Estimates, from a fitted model

# ML-estimated room-temperature thermal conductivity [W/(m K)]; ML-estimated Young modulus [gigapascals]; ML-estimated melting point [K]; ML-estimated ΔH_f [eV per atom]; ML-estimated atomic volume [Å^3]
AgS2Tl3 = 0.455 24.8 765 -0.30 25.8
Ag1 Al1 Cd6 Mg2 S10 = 1.57 51 1373 -1.0 23.2
Ge1 Ni1 S3 = 5.1 61 1189 -0.51 18.95
Br3 Cl4 Cs3 I2 K2 = 0.408 12.9 623 -1.6 38.8
LaCoSb = 1.76 93 1544 -0.76 23.3
Cs0.25Rb0.75Br = 1.17 17.4 909 -2.0 41.3
La1 S2 Tl1 = 1.22 55 1495 -1.7 28.5
kröhnkite-type Na2FeH4(SO5)2 = 1.78 55 709 -1.6 10.41